Estimates for ideal, clean interfaces

Crystal & Functional & Remark & Work of separation [J/m²] \\
\hline
interface between Pt (111) and Si-terminated caesium chloride-structured RuSi (111) & ML-estimated r2SCAN+rVV10 & this method has passed no lab check, and failed one on pairs that react & 4.33 \\